These calculated values have been blurred a little, so none is exact

Within approximate HSE06, nitrogen on the oxygen site next to a hydrogen atom at an interstitial site in cubic Sc2O3 [Ia-3] is found to have a ε(+3/0) referenced to the valence band edge of 1.15 eV.
Within approximate HSE06, Si on Ge's site next to interstitial F in germanium is found to have a ε(+1/-1) − E_V of -0.07 eV.
Ta at a site normally held by W and N occupying one S site side by side in bulk 2H-WS2 was studied in approximate HSE06, where its 0/-1 level, VBM-referenced equals 0.13 eV.
As on Si's site next to P on Si's site in alpha-quartz SiO2 was studied in approximate HSE06 (remark: the host may rearrange around As_Si–P_Si(0); the host may rearrange around As_Si–P_Si(-2)), where its 0/-2 charge-state transition energy above the VBM equals 6.58 eV.
A V_Ga vacancy in monoclinic Ga2O3 was studied in approximate HSE06 (remark: the host may rearrange around v_Ga(-2); v_Ga can rearrange into a lower defect), where its (-2/-3) level measured from the valence band maximum equals 2.51 eV.
Within approximate HSE06, fluorine at an oxygen site next to a zirconium vacancy in Hf0.5Zr0.5O2 in hafnia's polar orthorhombic form, with Hf and Zr in alternate (001) planes (remark: F_O–v_Zr(+1) can rearrange into a lower defect; the host may rearrange around F_O–v_Zr(+1); the host may rearrange around F_O–v_Zr(0); F_O–v_Zr can rearrange into a lower defect) is found to have a ε(+1/0) above the valence band maximum of 1.2 eV.
An extra, interstitial Fe atom in silicon was studied in approximate HSE06, where its transition level above valence band (+1/0) equals 1.49 eV.